Q: What does ML-r²SCAN+rVV10 give for Co(0001) on ReB2(10−10) (rhenium diboride structure) (remark: this method failed a lab check)?
A: The interfacial cleavage energy is 4.74 J/m2.

Task: estimate the ML-DFT (r2SCAN) result for Sr8Pd2Au (space group C2/m).
Answer: incompressibility 19.0 GPa

Q: What does ML-r²SCAN, with PBEsol+U's ε∞ give for strontium chromium tantalum oxide (Sr2CrTaO6) (space group P6_3/mmc)?
A: The ε(0) is 28.0.

Q: What does ML-DFT (r2SCAN) give for LiAl2Si2N5 (space group Cc)?
A: The estimated band gap E_g is 4.89 eV.

Q: What does ML-r²SCAN+rVV10 give for rubidium oxide (110)/tetragonal germanium dioxide (110) (remark: this method failed a lab check)?
A: The work of separation (WoS) is 1.32 J/m2.

Task: estimate the ML-DFT (r2SCAN) result for titanium diphosphate (space group C2/c).
Answer: ε_∞ (r2SCAN) 3.54

Task: estimate the ML-r²SCAN, quasi-harmonic to first order result for YCuO2 (space group Pnma).
Answer: average linear CTE at 300 K (r2SCAN) 4.7 10⁻⁶/K

Q: What does ML-PBEsol+SOC give for intermetallic Co2AgZn3 (space group Cmmm)?
A: The electron-phonon resistivity at 300 K is 8.8 μΩ·cm.

Q: What does ML-r²SCAN+rVV10 give for hexagonal silicon nitride (11-20)/RbAgO(100) (remark: this method failed a lab check)?
A: The work of separation (WoS) is 1.78 J/m2.

Task: estimate the ML-r²SCAN+rVV10 result for Ga5SiPtSe6S6 (space group P4_2/m) (at T = 300 K).
Answer: lattice thermal conductivity κ_pure of isotopically pure material 3.21 W/m-K

Q: What does ML-r²SCAN+U give for MnGeO4 (space group Pmn21)?
A: The valence-band hole effective mass is 2.05 mₑ.

Q: What does ML-DFT (r2SCAN) give for the (001) surface of AlPt (space group Pmma)?
A: The work function is 4.65 eV.

Q: What does ML-r²SCAN+rVV10 with HSE06 band edges give for Fm-3m Au(100) on Pnma CaSnO3(010) (remark: this method failed a lab check)?
A: The n-type Schottky barrier height is 1.68 eV.

Task: estimate the ML-DFT (r2SCAN) result for intermetallic Ba9Al4 (space group I4/m).
Answer: formation energy from the elements -0.11 eV atom⁻¹

Task: estimate the ML-DFT (r2SCAN) result for Sc6Ti2CN10 (space group R-3m).
Answer: valence-band hole effective mass 0.80 mₑ

Q: What does ML-r²SCAN with HSE06 band edges give for BeCu on β-Ga2O3(-201) (remark: this method failed a lab check)?
A: The n-type Schottky barrier height is -0.26 eV.

Task: estimate the ML-hybrid DFT (HSE06) result for hafnium lead selenide (HfPbSe4) (space group P2/m).
Answer: estimated band gap E_g 0.07 eV

Q: What does ML-DFT (r2SCAN) give for Y2MgIn5 (space group Pbam)?
A: The estimated band gap E_g is 0.00 eV.

Q: What does ML-r²SCAN+rVV10 give for Ba3P4(010)/trigonal silica(10-10) (remark: this method failed a lab check)?
A: The work of separation (WoS) is 1.78 J/m2.

Q: What does ML-DFT (r2SCAN) give for intermetallic BaHf2Ir (space group Cmcm)?
A: The formation energy from the elements is -0.38 eV atom⁻¹.

Q: What does ML-r²SCAN+rVV10 give for W(110) on TaSi2(10−11) (C40 structure) (remark: this method failed a lab check)?
A: The interfacial cleavage energy is 4.46 J/m2.

Task: estimate the ML-r²SCAN+rVV10 result for Y4Sb2AsSe (space group Fmmm).
Answer: G 48.2 GPa

Task: estimate the ML-r²SCAN+U result for the (170) surface of EuNi4O8 (space group P2221).
Answer: ionization energy 5.76 eV

Q: What does ML-DFT (r2SCAN) give for the (100) surface plane of barium zinc oxide (Ba3Zn2O5) (space group P-1) (from the bulk band edges)?
A: The ionization energy is 3.59 eV.

Task: estimate the ML-DFT (r2SCAN) result for a neutral vacant carbon site (Va_C) in titanium tantalum carbide (TiTaC2) (space group R-3m) (carbon-rich environment).
Answer: ΔE_f 0.69 eV

Task: estimate the ML-DFT (r2SCAN) result for Ga7AsN6 (space group R3).
Answer: G 96 GPa

Q: What does ML-r²SCAN+rVV10 with HSE06 band edges give for Hg vacancy in CaHg2Se3 (space group P-1) (remark: further charges may be stable)?
A: The E(0/-) - E_VBM is 0.63 eV.

Q: What does ML-DFT (r2SCAN) give for intermetallic Ca2CuAl7 (space group P-4m2)?
A: The incompressibility is 65 GPa.

Q: What does ML-DFT (r2SCAN) give for SiBrCl2 (space group C2/m)?
A: The ε(0) is 4.00.

Q: What does ML-DFT (PBEsol) give for scandium vanadium silicide (Sc2VSi2) (space group P4/mbm)?
A: The G is 82 GPa.

Q: What does ML-DFT (r2SCAN) give for cupric tungstate (space group Cc)?
A: The CBM effective mass is 5.8 mₑ.

Task: estimate the ML-DFT (r2SCAN) result for Mn2Be8V9MoW2 (space group Cm).
Answer: free-carrier plasma frequency 2.42 eV